# Learned estimates of DFT results for materials that may not exist (not first-principles results)

According to ML-HSE06 + spin-orbit coupling, the junction between CdTe₀.₆₈₇₅Se₀.₃₁₂₅ and CdTe, coherently strained to (001)-oriented InAs (remark: this method failed a lab check) has a valence band lineup (CdSe₀.₃₁₂₅Te₀.₆₈₇₅ measured from CdTe) of -0.22 eV.
At the ML-r2SCAN+rVV10 level, C2/m NbSb2(20-1) on Pnma NiSi(011) (remark: this method failed a lab check) shows a work of interfacial separation of 1.81 J/m^2.
According to an ML model of a dielectric-dependent hybrid + spin-orbit coupling, β-In0.25Ga1.75O3/β-Al0.75Ga1.25O3 on β-Al0.75Ga1.25O3(001) (remark: this method failed a lab check) has a valence band lineup (β-In₀.₂₅Ga₁.₇₅O₃ measured from β-Al₀.₇₅Ga₁.₂₅O₃) of 0.11 eV.
According to ML-r2SCAN meta-GGA, a-SiO₂-Al₂O₃-SrO (molar ratio 77.2:17:5.8) (remark: a learned potential made the glass) has an estimated band gap Eg including band-tail states of 4.66 eV.
According to ML-HSE06 hybrid DFT, SCd₃Te₄ (space group P4̄3m, no. 215) has an estimated energy band gap of 0.85 eV.
At the ML-r2SCAN+rVV10 level, Ag3TaS4 (space group P-43m) shows an effective mass of a hole (m*h) of 0.88 m0.
At the ML-r2SCAN with HSE06 band edges level, the ScP/Ge (110) metal-semiconductor junction (remark: this method failed a lab check) shows an n-type Schottky barrier height of 0.48 eV.
According to ML-r2SCAN+rVV10, K₁₆Pa₄Fe₆S₂₅ (space group P2₁/c, no. 14) (remark: without LO-TO splitting) has a top zone-centre optical mode of 397 cm-1.